ML estimates for known or invented materials (not simulated directly)

amorphous Si63Nb37 oxynitride with 35% N | ML-r²SCAN (remark: a learned potential made the glass) | static dielectric constant 10.8
RbK2CuF8 (101) surface [P2/m, no. 10], from the bulk band edges | ML-HSE | ionization potential 9.06 eV